Cu (111) on SrMoO4 (001) / ML-r2SCAN+rVV10 / minimum distance across the interface d_min: 2.1 Å
ordered ThV2Se3.5S0.5 in Cm / ML-r²SCAN / amorphous limit of the lattice thermal conductivity: 0.66 W/(m·K)
AlBiO4 in C2/c / ML-r²SCAN / hole Fröhlich coupling constant: 4
Ga5Co2Ca in Immm / ML-r²SCAN / interband imaginary permittivity ε″ at 5 eV: 9
ordered Mg0.5Cd0.5Se in P-4m2, evaluated at temperature T = 300 K / ML-r²SCAN / LTC along the c-axis: 6 W/(m·K)
Pu2C3-type diyttrium tricarbide / ML-r²SCAN / solar absorptivity of the opaque material: 44 %
AlRh3Ca2 in R-3m / ML-r²SCAN / lowest bulk plasmon energy: 11 eV
Ga2V3Co4 in P-3m1 / ML-r²SCAN / elastic tensor component C13: 109 GPa